Properties predicted by machine learning for known or invented materials:

When amorphous La49Se27Sc24 oxide is calculated with ML-HSE (remark: a learned potential made the glass), the predicted gap with tail states is 4.67 eV.
When amorphous Ti44Mg40Si16 oxide is calculated with ML-r²SCAN (remark: a learned potential made the glass), the predicted gap with tail states is 3.11 eV.
When amorphous 84.4SiO2–9.8Al2O3–5.8Sc2O3 (mol%) is calculated with ML-HSE (remark: a learned potential made the glass), the predicted gap with tail states is 5.80 eV.
When amorphous As45Sr42Al13 oxynitride with 21% N is calculated with ML-r²SCAN (remark: a learned potential made the glass), the predicted gap with tail states is 2.87 eV.
We ran ML-HSE on amorphous 88.3SiO2–8.4Sc2O3–3.4Y2O3 (mol%) (remark: a learned potential made the glass) and found that its predicted gap with tail states is 5.86 eV.
We ran ML-r²SCAN+D3 on amorphous As37Ge13Si10S40 (remark: a learned potential made the glass) and found that its predicted gap without tail states is 1.77 eV.
We ran ML-HSE on amorphous Si87Ta13 oxynitride with 36% N (remark: a learned potential made the glass) and found that its predicted gap with tail states is 3.37 eV.
When amorphous Ge42Se58 is calculated with ML-HSE (remark: a learned potential made the glass), the predicted gap without tail states is 2.04 eV.
We ran ML-HSE on amorphous Si0.67Al0.33O1.202N0.422 (remark: a learned potential made the glass) and found that its predicted gap with tail states is 4.76 eV.
When amorphous Sb13As44Ga9Se34 is calculated with ML-r²SCAN+D3 (remark: a learned potential made the glass), the predicted gap without tail states is 1.38 eV.
When amorphous As21Sb12Se67 is calculated with ML-r²SCAN+D3 (remark: a learned potential made the glass), the predicted gap without tail states is 1.44 eV.
We ran ML-r²SCAN on amorphous 42.9Y2O3–50SiO2–7.1TiO2 (mol%) (remark: a learned potential made the glass) and found that its predicted gap with tail states is 3.80 eV.
We ran ML-HSE on amorphous Si0.44Y0.33Sr0.23O1.147N0.305 (remark: a learned potential made the glass) and found that its predicted gap with tail states is 4.25 eV.
We ran ML-r²SCAN+D3 on amorphous Ge24Ga21Te30Se25 (remark: a learned potential made the glass) and found that its predicted gap without tail states is 1.35 eV.
We ran ML-r²SCAN+D3 on amorphous Sb29As14Se57 (remark: a learned potential made the glass) and found that its predicted gap without tail states is 1.47 eV.
We ran ML-HSE on amorphous Si5Ge5Se90 (remark: a learned potential made the glass) and found that its predicted gap without tail states is 2.33 eV.
When amorphous Si0.51Ti0.49O1.714N0.19 is calculated with ML-r²SCAN (remark: a learned potential made the glass), the predicted gap with tail states is 2.45 eV.
We ran ML-HSE on amorphous 88.3SiO2–5.6Sc2O3–3.9Al2O3–2.2La2O3 (mol%) (remark: a learned potential made the glass) and found that its predicted gap with tail states is 5.86 eV.
We ran ML-r²SCAN+D3 on amorphous Ge20Sb15Se46As19 (remark: a learned potential made the glass) and found that its predicted gap without tail states is 1.47 eV.
When amorphous Si8Ge6Te86 is calculated with ML-r²SCAN+D3 (remark: a learned potential made the glass), the predicted gap without tail states is 0.96 eV.
When amorphous Ge22Ga16Se62 is calculated with ML-HSE (remark: a learned potential made the glass), the predicted gap without tail states is 2.22 eV.
We ran ML-r²SCAN on amorphous Mg73Sb27 oxide (remark: a learned potential made the glass) and found that its predicted gap with tail states is 3.06 eV.
When amorphous As24S76 is calculated with ML-r²SCAN+D3 (remark: a learned potential made the glass), the predicted gap without tail states is 2.19 eV.
We ran ML-r²SCAN on amorphous Sr0.51Si0.49O1.237N0.169 (remark: a learned potential made the glass) and found that its predicted gap with tail states is 3.43 eV.